Estimated by a model fitted to DFT

When the AlB2-type ThNi₂(10-10)/tetragonal Mo₂N(101) interface is calculated with ML-estimated r2SCAN+rVV10, the interfacial work of separation is 5.26 J m-2. We ran ML-estimated r2SCAN+rVV10 on the hexagonal Ru(10-10)/C11b TaNi₂(001) interface and found that its interfacial work of separation is 5.1 J m-2. When the face-centered cubic Rh(100)/β-Li₃Sb(111) interface is calculated with ML-estimated r2SCAN+rVV10 (remark: this method failed a lab check: work of separation), the interfacial work of separation is 2.33 J m-2. When the tetragonal Ti₅Si₄(101)/β-Li₃Sb(110) interface is calculated with ML-estimated r2SCAN+rVV10 (remark: this method failed a lab check: work of separation), the interfacial work of separation is 1.56 J m-2. We ran ML-estimated r2SCAN+rVV10 on the γ-Ni(111)/cubic Cu₃Au(110) interface and found that its interfacial work of separation is 3.16 J m-2. We ran ML-estimated r2SCAN+rVV10 on P63/mmc Zr(10-10) on Pca21 ZrO2(100) (remark: this method failed a lab check: work of separation) and found that its interfacial work of separation is 2.5 J m-2. When Rh(111) on B-ended ReB2(0001) (rhenium diboride structure) is calculated with ML-estimated r2SCAN+rVV10 (remark: this method has passed no lab check, and failed one on pairs that react), the interfacial work of separation is 4.05 J m-2. When olivine-type BeAl₂O₄(101) covered by Sn(100) is calculated with ML-estimated r2SCAN+rVV10 (remark: this method failed a lab check: a work of adhesion's change between two substrates), the interfacial work of separation is 0.65 J m-2. When the cubic PtSn₂(110)/cubic KMgF₃(110) interface is calculated with ML-estimated r2SCAN+rVV10 (remark: this method failed a lab check: work of separation), the interfacial work of separation is 0.35 J m-2. When the cubic LaPd₃(100)/L12 Ni₃Si(110) interface is calculated with ML-estimated r2SCAN+rVV10, the interfacial work of separation is 3.58 J m-2. When Fm-3m Co2MnGe(110) on P-62m Pd2Si(10-10) is calculated with ML-estimated r2SCAN+rVV10, the interfacial work of separation is 3.32 J m-2. When the NaCl-type NaI(100)/cubic CdTe(100) interface is calculated with ML-estimated r2SCAN+rVV10, the interfacial work of separation is 0.37 J m-2.